Predictions of a model fitted to DFT for known or invented materials:

ML-r2SCAN+U predicts that Ir3S4O14 in P-1 (remark: without LO-TO splitting) has a maximum zone-center phonon frequency (no LO-TO splitting) of 1139 cm^-1. ML-r2SCAN+U gives Pt3Co3ZnZrO11 in P2_1 (remark: without LO-TO splitting) a maximum zone-center phonon frequency (no LO-TO splitting) of 695 cm^-1. ML-DFT (r2SCAN) predicts that In5TlS8 in C2/m (remark: without LO-TO splitting) has a maximum zone-center phonon frequency (no LO-TO splitting) of 348 cm^-1. ML-r2SCAN+rVV10 predicts that InAgP2Se6 in P-31c (remark: without LO-TO splitting) has a maximum zone-center phonon frequency (no LO-TO splitting) of 459 cm^-1. ML-r2SCAN+U gives InAlCa2O5 in P2_1 (remark: without LO-TO splitting) a maximum zone-center phonon frequency (no LO-TO splitting) of 799 cm^-1. ML-r2SCANh predicts that Ta2BaO6 in Pnma (remark: without LO-TO splitting) has a maximum zone-center phonon frequency (no LO-TO splitting) of 922 cm^-1. ML-r2SCAN+rVV10 gives CdSbIn in P3m1 (remark: without LO-TO splitting) a maximum zone-center phonon frequency (no LO-TO splitting) of 135 cm^-1. ML-DFT (r2SCAN) gives SnGeS4 in C2/m (remark: without LO-TO splitting) a maximum zone-center phonon frequency (no LO-TO splitting) of 364 cm^-1. ML-r2SCAN+U predicts that SnRbF4 in P2_1/c (remark: without LO-TO splitting) has a maximum zone-center phonon frequency (no LO-TO splitting) of 555 cm^-1. ML-DFT (r2SCAN) gives Sc2(CN2)3 in C2/m (remark: without LO-TO splitting) a maximum zone-center phonon frequency (no LO-TO splitting) of 2090 cm^-1. ML-DFT (r2SCAN) predicts that InWO in I41md (remark: without LO-TO splitting) has a maximum zone-center phonon frequency (no LO-TO splitting) of 565 cm^-1. ML-r2SCANh predicts that Hf3Ni2O8 in P6_3mc (remark: without LO-TO splitting) has a maximum zone-center phonon frequency (no LO-TO splitting) of 733 cm^-1. ML-HSEsol gives Zn2Ca2TeSe3 in C2 (remark: without LO-TO splitting) a maximum zone-center phonon frequency (no LO-TO splitting) of 242 cm^-1. ML-DFT (r2SCAN) predicts that Sr6YRh(BSe3)6 in R-3 (remark: without LO-TO splitting) has a maximum zone-center phonon frequency (no LO-TO splitting) of 779 cm^-1. ML-r2SCAN+rVV10 gives PbEuCa2Br8 in P4_122 (remark: without LO-TO splitting) a maximum zone-center phonon frequency (no LO-TO splitting) of 200 cm^-1. ML-DFT (r2SCAN) gives Lu2Zr2O7 in C2/m (remark: without LO-TO splitting) a maximum zone-center phonon frequency (no LO-TO splitting) of 844 cm^-1.